Machine-learning estimates, not calculations

Compound & Space group & System & Theory & Remark & Result \\
\hline
4H-SiC & - & nearest-neighbour configuration of Mg at a site normally held by Si and As on the C sublattice & surrogate HSE06 & - & pair binding energy at total charge -1 1.17 eV \\
α-Al2O3 & - & Al on O's site next to F on O's site & ML-predicted HSE06 & - & complex binding energy, Al_O(+5) + F_O(+1) → Al_O–F_O(+6) -1.45 eV \\
zincite (ZnO) & - & Ga on Zn's site next to interstitial Zn & ML-HSE06 & - & energy released by the reaction Ga_Zn(+1) + Zn_i(+2) + 2 e⁻ → Ga_Zn–Zn_i(+1) -0.55 eV \\
monoclinic HfO2 & P21/c & Sc_Hf substitutional defect as a nearest neighbour of Si substituting for Hf & estimated HSE06 & - & fixed-charge binding energy for Sc_Hf(-1) + Si_Hf(0) → Sc_Hf–Si_Hf(-1) 0.25 eV \\
zinc-blende InP & - & Ga-on-P substitution and Ge on the In sublattice side by side & ML-estimated HSE06 & shallow levels aren't counted & +1/0 thermodynamic level (from VBM) 0.51 eV \\
beta-Ga2O3 & C2/m & K occupying one Ga site as a nearest neighbour of interstitial Cu & surrogate HSE06 & shallow levels aren't counted & transition level above valence band (+2/+1) 0.63 eV \\
monoclinic ZrO2 & - & N interstitial as a nearest neighbour of the Ga_Zr substitutional defect & ML-estimated HSE06 & - & fixed-charge binding energy for Ga_Zr(-1) + N_i(-2) → Ga_Zr–N_i(-3) -0.01 eV \\
HfZrO4 & Pc & Zn-on-Hf substitution immediately neighbouring substitutional Ga on the Hf site, an ordered alloy & ML-HSE06 & shallow levels aren't counted & E(0/-1) − E_VBM 1.08 eV \\
B1 MgO & - & S_O substitutional defect as a nearest neighbour of La at a site normally held by Mg & ML-predicted HSE06 & shallow levels aren't counted & +2/+1 ionization level above the VBM 0.29 eV \\
alpha-quartz SiO2 & P3221 & substitutional arsenic on the oxygen sublattice next to an antimony atom occupying a silicon site & estimated HSE06 & - & pair binding energy (As_O(-1) + Sb_Si(+1) → As_O–Sb_Si(0)) 3.05 eV \\
SiGe, ordered as zinc blende (the real alloy is random) & - & Zr_i, q = +2 & ML-predicted r2SCAN & - & hopping barrier for long-range diffusion 1.95 eV \\